Estimated by a model fitted to DFT

formula	symmetry	case	functional	remark	result
4H-SiC	-	interstitial Mn atom immediately neighbouring a single Ge atom replacing Si	surrogate HSE06	shallow levels aren't counted	0/-1 thermodynamic level (from VBM) 3.14 eV
zinc-blende InP	-	Ge on In's site next to Li on In's site	ML-predicted HSE06	shallow levels aren't counted	transition level for 0/-1 relative to the VBM 0.16 eV
germanium	-	Zn_Ge-Ni_i complex	surrogate HSE06	shallow levels aren't counted	thermodynamic -1/-2 level above the valence band 0.52 eV
wurtzite ZnO	-	single B atom replacing Zn as a nearest neighbour of Cu occupying one Zn site	surrogate HSE06	shallow levels aren't counted	E(+1/0) − E_VBM 2.25 eV
monoclinic ZrO2	-	complex of the Nb_Zr substitutional defect and a single Se atom replacing O at nearest-neighbour separation	ML-predicted HSE06	shallow levels aren't counted	(-1/-2) level measured from the valence band maximum 5.21 eV
C-type Y2O3	-	nearest-neighbour pair of a single Zr atom replacing Y and a single Fe atom replacing Y	estimated HSE06	shallow levels aren't counted	position of the +3/+2 level above the VBM 0.27 eV
wurtzite BeO	P63mc	F on O's site next to Mo on Be's site	ML-estimated HSE06	shallow levels aren't counted	ε(+2/+1) − E_V 4.29 eV
hexagonal La2O3	-	complex of a Be_La substitution and Mn at a La site	ML-predicted HSE06	shallow levels aren't counted	-4/-5 level relative to the VBM 5.28 eV
monoclinic HfO2	-	Li at an interstitial site as a nearest neighbour of a single F atom replacing O	ML-HSE06	shallow levels aren't counted	transition level above valence band (+2/0) 5.02 eV
C	Fd-3m	F_i interstitial beside sulfur at a carbon site	ML-predicted HSE06	shallow levels aren't counted	transition level above valence band (0/-1) 4.56 eV
β-Ga2O3	-	Ni_i defect and the Fe interstitial on neighbouring sites	ML-estimated HSE06	shallow levels aren't counted	transition level above valence band (+3/+2) 1.96 eV
sapphire (Al2O3)	-	B at an Al site next to a Ga atom occupying an Al site	surrogate HSE06	shallow levels aren't counted	ε(+2/+1) above the valence band maximum 0.29 eV
HfZrO4	Pc	nearest-neighbour configuration of Al at a site normally held by Zr and the Zr vacancy, an ordered alloy	ML-HSE06	shallow levels aren't counted	-3/-5 level, VBM-referenced 2.22 eV
InGaZnO4	P2/m	complex of Y on the In sublattice and K at a site normally held by Ga at nearest-neighbour separation, an ordered alloy	estimated HSE06	shallow levels aren't counted	thermodynamic charge transition level (0/-1) from the valence band 1.16 eV
HfSiO4	I41/amd	Al_Si substitution paired with zinc replacing a silicon atom	ML-estimated HSE06	shallow levels aren't counted	ε(+2/+1) above the valence band maximum 0.09 eV
bulk hexagonal BN	-	nearest-neighbor pair of a B vacancy and Sr on the B site	ML-estimated HSE06	shallow levels aren't counted	ε(+1/0) − E_V 1.38 eV
molybdenite (MoS2)	P63/mmc	Re at a site normally held by Mo adjacent to an extra Cr atom between lattice sites	ML-predicted HSE06	shallow levels aren't counted	ε(+1/0) above the valence band maximum 1.34 eV
zinc-blende GaAs	-	Ta on Ga's site next to Zn on Ga's site	ML-HSE06	shallow levels aren't counted	thermodynamic charge transition level (0/-1) from the valence band 1.22 eV
tetragonal SrTiO3	I4/mcm	complex of P substituting for O and a Sc_Ti substitution	ML-estimated HSE06	shallow levels aren't counted	+4/+2 level relative to the VBM 1.9 eV
silicon	-	nearest-neighbor pair of In on the Si site and Ag in place of one Si atom	estimated HSE06	shallow levels aren't counted	transition level above valence band (+1/0) 0.17 eV
wurtzite AlN	-	empty N lattice site and a vacancy on the N sublattice on neighbouring sites	ML-HSE06	shallow levels aren't counted	transition level above valence band (+3/+2) 0.57 eV
bixbyite In2O3	-	Cu interstitial and substitutional Re on the In site on neighbouring sites	ML-estimated HSE06	shallow levels aren't counted	location of ε(+2/+1) above the valence band edge 2.28 eV
rutile SnO2	-	substitutional As on the Sn sublattice paired with N replacing an O atom	surrogate HSE06	shallow levels aren't counted	transition level for +4/+3 relative to the VBM 0.65 eV
wurtzite GaN	-	Mn_Ga-S_N pair	ML-predicted HSE06	shallow levels aren't counted	+1/0 level, VBM-referenced 1.22 eV